Compound & Functional & Remark & Band offset CBM(InP) − CBM(GaAs0.3125P0.6875) [eV] \\
\hline
GaP0.6875As0.3125/InP on In0.75Al0.25As(001) & ML-HSE06 with spin–orbit coupling & this method failed a lab check & 0.0 \\